Output of a DFT surrogate for real and hypothetical materials (not first-principles results)

When Y₆Ni₂₁C₂₆ in Fm3̄m, cubic is calculated with ML-PBEsol, the K_0 is 225 GPa.